glassy SiO2-Al2O3-P2O5 (13.8 mol% Al2O3 and 11.2 mol% P2O5, balance SiO2) by ML-r²SCAN+rVV10 (remark: a learned potential made the glass) => density (d) 2.32 g cm⁻³
glassy GeO2-In2O3-Al2O3 (26.7 mol% In2O3 and 6.7 mol% Al2O3, balance GeO2) by ML-r²SCAN+rVV10 (remark: a learned potential made the glass) => density (d) 5.31 g cm⁻³
amorphous Ti50La50 oxynitride with 16% N by ML-r²SCAN+rVV10 (remark: a learned potential made the glass) => density (d) 5.33 g cm⁻³
glassy Sn0.81In0.11Zn0.08O1.865 by ML-r²SCAN+rVV10 (remark: a learned potential made the glass) => density (d) 6.57 g cm⁻³
amorphous Te29Ga15Se56 by ML-r²SCAN+rVV10 (remark: a learned potential made the glass) => density (d) 4.96 g cm⁻³
glassy B2O3-Al2O3-SiO2 (31.8 mol% B2O3 and 23.3 mol% Al2O3, balance SiO2) by ML-r²SCAN+rVV10 (remark: a learned potential made the glass) => density (d) 2.23 g cm⁻³
non-crystalline Ni0.8C0.2 by ML-r²SCAN (remark: a learned potential made the glass) => density (d) 8.39 g cm⁻³
glassy GeO2-SiO2 (43 mol% SiO2, balance GeO2) by ML-r²SCAN+rVV10 (remark: a learned potential made the glass) => density (d) 3.03 g cm⁻³